Note: every value here is a machine-learned estimate of the named method's result; none was calculated or measured. Some random noise has been added.

Within ML-predicted HSE06, the neutral-pair binding energy for an empty N lattice site directly beside Cu occupying one B site in cubic BN comes to 6.0 eV.
For reference, the ML-predicted r2SCAN+rVV10 work of adhesion (energy per area to part the interface into relaxed surfaces, leaving the impurity where the energy is lower) for Ni(001) bonded to β-NaFeO2-type LiGaO2(010) with C at a dose of 1.3e15 cm^-2 in between (remark: this method failed a lab check: a work of adhesion's change between two substrates) is 1.54 J/m2.
The value we adopt for the ML-predicted r2SCAN segregation energy (negative when the best interface site is more stable than a site inside the semiconductor) of one H atom in an interstitial position at the plane of contact between TiAl and Si(001) (remark: an idealized interface) is about -1.0 eV.
In this work, the relaxed separation work (lower of the values for leaving the impurity on the film or on the substrate) for K(110) bonded to Ta-ended tungsten carbide-type TaN(0001) with O at an areal density of 10.9 nm^-2 in between (remark: not checked against measurements) at the ML-predicted r2SCAN level is about 1.1 J/m2.
Within the ML-predicted HSE06 approximation, the neutral-pair binding energy for a complex of the C_Hf substitutional defect and Ti at an interstitial site at nearest-neighbour separation in Hf0.5Zr0.5O2 in hafnia's polar orthorhombic form, with Hf and Zr in alternate (001) planes takes the value 4.1 eV.
Entry for Te occupying one Ge site at the Zr2Si/Ge(111) interface (remark: an idealized interface): ML-predicted r2SCAN bulk-to-interface transfer energy (dopant energy at the best interface site minus that in the semiconductor) = -2.7 eV.
Estimated segregation energy (final minus initial energy as the dopant leaves the semiconductor interior for the best interface site) for Be at a site normally held by Ge at the interface of Y3Si5 on Ge(001) (remark: an idealized interface) (ML-predicted r2SCAN): about -1.3 eV.
Our ML-predicted HSE06 estimate of the pair stabilization energy (energy saved by combining two neutral defects into a neutral complex) for a single Ti vacancy next to Cu substituting for Ti in anatase TiO2 is -1.09 eV.
Method: ML-predicted r2SCAN+rVV10; property: relaxed separation energy per unit area; structure: the CoAl(110)/ZrSi(111) (FeB structure) junction incorporating 11.0 atoms of O per square nanometre (remark: this method has passed no lab check, and failed one on pairs that react); value: about 1.1 J/m2.
In this work, the binding energy (drop in energy from two distant neutral defects to one neutral pair) for the 1NN complex of the Hf monovacancy with one C atom in place of a host O atom in HfSiO4 (I41/amd) at the ML-predicted HSE06 level is 6.46 eV.
ML-predicted HSE06 pairwise binding energy for Br occupying one Ge site adjacent to one Hf atom in an interstitial position in SiGe, ordered as zinc blende (the real alloy is random) (remark: all defects neutral): about 2.01 eV.
[ML-predicted HSE06] The binding energy for an interstitial vanadium atom and one F atom in place of a host O atom side by side in crystalline InGaZnO4, with Ga and Zn ordered in rows (remark: all defects neutral) is -0.9 eV.
Question: For Ru(0001) in contact with delafossite-type PdCoO2(01-12) across an interface containing N at a coverage of 0.58 ML (remark: not checked against measurements), what is the relaxed separation work in ML-predicted r2SCAN? Answer: 1.38 J/m².
Turning to the Al interstitial placed at the ScNiSi-on-Si(111) interface (remark: an idealized interface), the ML-predicted r2SCAN dopant segregation energy amounts to -0.9 eV.
Note on ZrSiO4 (I41/amd) with a vacant Zr site sitting right next to vanadium substituting for Zr: pair dissociation energy (energy needed to split the neutral pair into isolated neutral defects) with ML-predicted HSE06 is 4.8 eV.
For the Ag(111)/NiGe(111) (MnP structure) interface after the addition of 1.3e15 atoms/cm² of Mg (remark: this method has passed no lab check, and failed one on pairs that react), we find the ML-predicted r2SCAN+rVV10 interfacial work of separation (both surfaces relaxed, impurity retained by the one that binds it more strongly) to be 2.33 J/m2.
